Surrogate-model predictions.

Calculations on the CdSe–MgSe0.75Te0.25 heterointerface (substrate: InP(001)) with ML-HSE06 + SOC (remark: this method failed a lab check) yield a CBO (MgSe0.75Te0.25 − CdSe) of 1.32 eV.
Calculations on a (001)-oriented KRb4Co2I5Br4 surface (space group P21/c) with ML-r2SCAN+U+rVV10 yield a surface energy of 0.19 J/m².
With ML-HSE06, we obtain for Sr6B2W3O18 (space group Cc) an estimated VBM–CBM gap of 4.65 eV.
Calculations on Cs2K2CdP3 (cesium potassium cadmium phosphide) (space group R-3m) with ML-r2SCAN+rVV10 yield an effective hole mass of 1.64 m_0.
Calculations on Sc5Pt3 intermetallic (space group I4/mcm) with ML-r2SCAN yield an unscreened plasma frequency of 2.01 eV.
With ML-r2SCAN, we obtain for Ag7Mg(P2O7)4 (space group C2) a static k value of 10.6.
Calculations on the interface between largely disordered ZrCo and a-ZrO2 with ML-r2SCAN (remark: a learned potential made the glass; this method failed a lab check) yield a Φm,eff of 3.65 eV.
With ML-PBEsol + SOC, we obtain for HfFe4SnSe8 (space group P-4m2) an electron-phonon resistivity at 300 K of 134 μΩ·cm.
Calculations on the (10-14) face of La5ZrTa3S14 (lanthanum zirconium tantalum sulfide) (space group R-3m) with ML-r2SCAN+rVV10 yield a vacuum work function of 4.07 eV.
With ML-r2SCAN, we obtain for LaMgRu4Si4 (space group P4/mmm) a bulk modulus of 142 GPa.
Calculations on CaCoRhB2 (calcium cobalt rhodium boride) (space group I-4m2) with ML-r2SCAN yield a shear modulus of elasticity of 74 GPa.
With ML-HSEsol, we obtain for ordered Cd0.25Zn0.75S (space group P-43m) (remark: without LO-TO splitting) a top zone-centre optical mode of 324 cm⁻¹.
Calculations on InAs/In0.125Al0.1875Ga0.6875As on InP(001) with ML-HSE06 + SOC (remark: this method failed a lab check) yield a VBO (InAs − In0.125Al0.1875Ga0.6875As) of 0.12 eV.
With ML-r2SCAN, we obtain for a neutral vacant antimony site in Mg4Pd15Sb (magnesium palladium antimonide) (space group P4/mmm) (Sb-rich growth conditions) a formation enthalpy of 2.84 eV.
With ML-r2SCAN, we obtain for a-B27Ni52P21 (remark: a learned potential made the glass) a mass density (ρ) of 6.45 g cm⁻³.
With ML-r2SCAN+rVV10, we obtain for NaSr2LaSe4 (sodium strontium lanthanum selenide) (space group P-1) an estimated VBM–CBM gap of 2.31 eV.